Within ML-r2SCAN+rVV10, the (0001) surface of Bi4Se3S3 (R-3m) is found to have a surface energy σ of 0.13 J/m2.
An isolated Y impurity in Re (P63/mmc) was studied in ML-DFT-r2SCAN, where its heat of solution ΔH_sol from the pure element equals 2.71 eV.
Within ML-DFT-r2SCAN, the (100) surface of RhGeS (P21/c) is found to have a surface energy σ of 0.96 J/m2.
largely disordered LuW on an amorphous ZrO2 substrate, with 4.5 interfacial O atoms per nm² was studied in ML-DFT-r2SCAN (remark: a learned potential made the glass; this method failed a lab check), where its effective work function (EWF) equals 3.48 eV.
UN2 (Fm-3m) was studied in ML-DFT-r2SCAN, where its optical dielectric constant equals 19.2.
The (0001) surface of PrPtCl (R-3m) was studied in ML-r2SCAN+rVV10, where its surface energy σ equals 0.13 J/m2.
Within ML-DFT-r2SCAN, the (21-34) surface of Bi3InO6 (R-3) is found to have an ionization energy of 4.82 eV.
Within ML-HSE06 + spin-orbit coupling, a Zn0.4375Hg0.5625S/GaP0.0625As0.9375 heterostructure, coherently strained to (001)-oriented In0.4375Ga0.5625P (remark: this method failed a lab check) is found to have a conduction-band offset (GaAs0.9375P0.0625 minus Hg0.5625Zn0.4375S) of 0.86 eV.
amorphous N53Si36Ti11 oxynitride with 9% N was studied in ML-r2SCAN with HSE06's shift (remark: a learned potential made the glass; this method failed a lab check), where its estimated E_Tauc equals 3.99 eV.
La3MnCo8 (R3m) was studied in ML-DFT-r2SCAN, where its heat of formation equals 0.05 eV per atom.
Within ML-DFT-r2SCAN, the (001) surface of BaPbO3 (P-1) is found to have a surface energy σ of 0.51 J/m2.
The (100) surface of Ti6NbAl3 (P21/m) was studied in ML-DFT-r2SCAN, where its surface energy σ equals 1.99 J/m2.
The (010) surface of Mo2TeSe3 (Pbcm) (from the bulk band edges) was studied in ML-DFT-HSE06, where its ionization energy equals 5.25 eV.
CaNi2AsN (Cmcm) was studied in ML-DFT-r2SCAN, where its estimated E_gap equals 0.00 eV.
Within ML-DFT-HSE06, the (210) surface of TlSmMo2O8 (P4/nnc) (from the bulk band edges) (remark: 4f levels left out) is found to have an ionization energy of 7.87 eV.
Within ML-DFT-r2SCAN, the (001) surface of La4Sm6Cr3Ga6O33 (C2/c) (from the bulk band edges) (remark: 4f levels left out) is found to have an ionization energy of 6.20 eV.
amorphous Si82Y18 oxynitride with 26% N was studied in ML-DFT-HSE06 (remark: a learned potential made the glass), where its estimated band gap including tail states equals 4.69 eV.
Within ML-DFT-r2SCAN, the (321) surface of RuAl (Pm-3m) is found to have a WF of 4.41 eV.
non-crystalline W-B (29 at.% B, balance W) was studied in ML-DFT-r2SCAN (remark: a learned potential made the glass), where its ΔEf equals 0.11 eV per atom.
Within ML-DFT-r2SCAN, the (001) surface of CrTiTe4 (P2/m) is found to have a surface energy σ of 0.09 J/m2.
Within ML-r2SCAN+rVV10, Sr2ZnSe3 (Pnma) is found to have an elastic shear modulus of 26.6 GPa.
phosphorus aluminum titanium oxide glass (Al/(P+Al+Ti) = 0.27, Ti/(P+Al+Ti) = 0.1) was studied in ML-DFT-r2SCAN (remark: a learned potential made the glass), where its total dielectric constant (electronic + ionic) equals 5.66.
Mn2ThO6 (P42/mnm) was studied in ML-r2SCAN+U, where its incompressibility equals 213 GPa.
Within ML-r2SCAN+rVV10 with HSE06 band edges, P-3m1 Pr2O3(0001) grown on Fm-3m CaF2(111) (remark: 4f levels left out) is found to have a valence-band offset (Pr2O3 minus CaF2) of 3.11 eV.